Surrogate-model predictions for possibly hypothetical materials (not calculations)

At the ML-r2SCAN meta-GGA level, a SiO2(401) slab (space group C2/m) shows an ionization potential of 7.89 eV.
At the ML-r2SCAN meta-GGA level, Ti3Pd3N (space group Fd-3m) shows a shear modulus of 73 GPa.
According to ML-HSE06 + spin-orbit coupling, the ZnTe/MgSe heterojunction on a (001) Zn0.125Cd0.875Se substrate (remark: this method failed a lab check) has a hole barrier from the first layer into the second of 1.76 eV.
At the ML-HSE06 hybrid DFT level, amorphous Sb20S48Te32 (remark: a learned potential made the glass) shows a predicted gap without tail states of 1.42 eV.
According to ML-HSE06 hybrid DFT, RuBr3I (space group Cmcm) has a predicted band gap of 1.31 eV.
At the ML-r2SCAN meta-GGA level, Ti5As6O25 (space group R3) shows an electronic permittivity by r2SCAN of 3.71.
At the ML-r²SCAN+rVV10 with HSE06 band edges level, CuInSe2(110) with a MgO2H2(0001) overlayer shows a valence offset (film less substrate) of -0.59 eV.
According to ML-r2SCAN meta-GGA, Re2RuO7 (space group Amm2) has a formation energy of -1.51 eV/atom.